Estimated by a model fitted to DFT

When Cmcm ScSi(001) on P42/mnm IrO2(110) is calculated with estimated r2SCAN+rVV10, the ideal work of separation is 3.82 J/m^2. When cubic NaF(100) with a trigonal Sc2C(01-11) overlayer is calculated with estimated r2SCAN+rVV10 (remark: this method failed a lab check: work of separation), the ideal work of separation is 0.97 J/m^2.